Q: What does ML-DFT (r2SCAN) give for intermetallic Ca4ZrGa3 [Pmm2, No. 25]?
A: The unscreened Drude ħω_p is 2.67 eV.

Task: estimate the ML-DFT (r2SCAN) result for intermetallic Ba8Pd [I4/mmm, No. 139].
Answer: longitudinal elastic wave velocity (v_l) 2.11 km/s

Q: What does ML-r2SCAN+U+rVV10 give for Si10H26Co3Ni4O20P4 [P-1, No. 2]?
A: The electron DOS mass m_de is 8.9 m_0.

Task: estimate the ML-DFT (r2SCAN) result for intermetallic Y4ZnSn [F-43m, No. 216].
Answer: L* (CIELAB colour) 75.9

Q: What does ML-r2SCAN+U shifted to the HSE06 gap give for the lead yttrium bismuth oxide Pb2Y2Bi4O11 [P1, No. 1]?
A: The Abbe number is 14.7.

Task: estimate the ML-DFT (r2SCAN) result for intermetallic BaIr2Rh [R-3m, No. 166].
Answer: interband imaginary permittivity ε″ at 2 eV 19.9

Q: What does ML-DFT (r2SCAN) give for Zr4AuPdC2 [P-6m2]?
A: The root-mean-square Fermi velocity is 3.30 ×10⁵ m/s.

Task: estimate the ML-DFT (r2SCAN) result for the strontium manganese rhodium arsenide Sr2MnRh4As3 [P-4m2, No. 115].
Answer: net magnetic moment μ 0.000 Bohr magnetons per atom

Task: estimate the ML-DFT (r2SCAN) result for Sr2IrS4 [I41/acd].
Answer: v_t 2.23 km/s

Task: estimate the ML-hybrid DFT (HSE06) result for the calcium gallium vanadium oxide Ca12GaV7O32 [P1, No. 1].
Answer: estimated min. direct gap 4.26 eV

Q: What does ML-r2SCAN and HSE06 give for Cu3P2O8 [P-1, No. 2]?
A: The vibrational frequency with the highest IR intensity is 1022 1/cm.

Q: What does ML-r2SCAN+rVV10 give for the thallium zinc chloride Tl3ZnCl5 [I4/mcm, No. 140]?
A: The net magnetic moment μ is 0.000 Bohr magnetons per atom.